Estimated by a model fitted to DFT

## Pm-3m ScPt(111) on Pm-3m MgAu(111)
ML-r2SCAN+rVV10 results
ideal work of separation: 2.95 J m⁻²

## cubic V$_3$Si(110)/tetragonal HfH$_2$(112) junction
ML-r2SCAN+rVV10 results
ideal work of separation: 3.56 J m⁻²

## tetragonal HfSiS(001)/bcc Cr(110) junction
ML-r2SCAN+rVV10 results
ideal work of separation: 1.92 J m⁻²

## tetragonal HfO$_2$(001)/rhombohedral Sb$_2$Te$_2$Se(0001) junction
ML-r2SCAN+rVV10 results
ideal work of separation: 0.33 J m⁻²

## pyrite-type PdAs$_2$(111)/hexagonal WN(0001) junction
ML-r2SCAN+rVV10 results
ideal work of separation: 3.67 J m⁻²

## fcc Pb(111)/tetragonal CuAu(001) junction
ML-r2SCAN+rVV10 results
ideal work of separation: 2.2 J m⁻²

## cubic Mo$_3$Si(110)/ε-Cu$_{15}$Si$_4$(110) junction
ML-r2SCAN+rVV10 results
ideal work of separation: 4.37 J m⁻²

## hexagonal AlB$_2$(0001)/hexagonal TaS$_2$(0001) junction
ML-r2SCAN+rVV10 results
ideal work of separation: 0.93 J m⁻²

## Fd-3m TiW(110) [bcc (110)] on Pnma LaGaO3(100)
ML-r2SCAN+rVV10 results
remark: this method failed a lab check: work of separation
ideal work of separation: 2.87 J m⁻²

## L12 VIr$_3$(111)/monoclinic MoO$_2$(100) junction
ML-r2SCAN+rVV10 results
ideal work of separation: 2.88 J m⁻²

## hexagonal Ti(10$\bar{1}$1)/antiperovskite K$_3$AuO(100) junction
ML-r2SCAN+rVV10 results
remark: this method failed a lab check: work of separation
ideal work of separation: 1.21 J m⁻²

## tetragonal NbP(101)/tetragonal CsAgO(101) junction
ML-r2SCAN+rVV10 results
remark: this method failed a lab check: work of separation
ideal work of separation: 1.38 J m⁻²

## hexagonal Pt$_2$Si$_3$(10$\bar{1}$0)/body-centered tetragonal In(110) junction
ML-r2SCAN+rVV10 results
ideal work of separation: 1.41 J m⁻²

## I4/mmm WSi2(001) on P41212 Ti5Si4(001)
ML-r2SCAN+rVV10 results
ideal work of separation: 3.87 J m⁻²

## Ama2 Sr2SnS4(100) on F-43m BeS(110)
ML-r2SCAN+rVV10 results
ideal work of separation: 0.28 J m⁻²

## cubic Laves phase PrPt$_2$(100)/CsCl-type PrHg(100) junction
ML-r2SCAN+rVV10 results
ideal work of separation: 3.26 J m⁻²